# Estimates from a network trained on simulations for possibly hypothetical materials (not first-principles results)

crystal & symmetry & functional & DOS(EF) (with SOC) [per eV per atom] \\
\hline
AgCuHfO4 & Imma, orthorhombic & ML-r2SCAN & 0.235 \\